Values estimated by a neural network for real and hypothetical materials (not simulated directly)

formula & space group & theory & modulus of hydrostatic compression [GPa] \\
\hline
C13H13AgN2O2Se & P-1, triclinic & ML-r²SCAN+rVV10 & 11 \\
Sr2PdPt7P3 & I-4m2, tetragonal & ML-r2SCAN meta-GGA & 157 \\